CaP2O6 (P-31m), O-site N
functional: ML-r2SCAN with HSE06 band edges
remark: further charges may be stable
transition level above valence band (+1/0): 1.13 eV

hafnium molybdenum nitride (Hf3MoN6) (Pnma), (210) surface plane, from the bulk band edges
functional: ML-HSE06
ionization energy: 5.83 eV

ErPtIn intermetallic (P-62m)
functional: ML-r²SCAN
plasma frequency: 3.92 eV

cubic Fe(110)/cubic SrZrO3(100)
functional: ML-r2SCAN+rVV10 with HSE06 band edges
remark: this method failed a lab check
electron barrier: 1.62 eV

MnFeH6 (C2/m), (11-1) surface, from the bulk band edges
functional: ML-HSE06
ionization energy: 5.84 eV

Cd2TeSe (P-4m2), (112) surface
functional: ML-r2SCAN+rVV10
ionization energy: 5.72 eV

calcium platinum gallium arsenide (Ca2Pt4Ga3As) (P-4m2)
functional: ML-r²SCAN
plasma frequency: 4.05 eV

NaSbO3/BaZr0.5Ti0.5O3 interface, coherently strained to (001)-oriented LSAT
functional: an ML model of a dielectric-dependent hybrid+SOC
remark: this method failed a lab check
hole barrier from the first layer into the second: -0.91 eV

BaMg2GaAl4 intermetallic (P4/nmm)
functional: ML-r²SCAN
shear modulus: 34.9 GPa

tetragonal HfSiS(001)/tetragonal Ba3SiO5(112)
functional: ML-r2SCAN+rVV10 with HSE06 band edges
remark: this method failed a lab check
electron barrier: 4.46 eV

AsGa (P4/mmm), (001) surface plane
functional: ML-PBEsol
work function: 4.93 eV

Zn4PS2Br (I-4), (110) surface
functional: ML-r²SCAN
surface energy: 0.51 J/m2

scandium tin phosphide (Sc10Sn3P3) (P-62m)
functional: ML-r²SCAN
energy of formation: -1.05 eV/atom

Y3InS6 (R-3), (21-34) surface, from the bulk band edges
functional: ML-HSE06
ionization energy: 6.43 eV

Ba3Tl2PbS2F6 (Cc)
functional: ML-r²SCAN
remark: without LO-TO splitting
top optical phonon: 334 cm-1

amorphous Zr54B29Al17
functional: ML-r²SCAN
remark: a learned potential made the glass; the modulus is about 15% above a fully relaxed glass's
Young's modulus: 126 GPa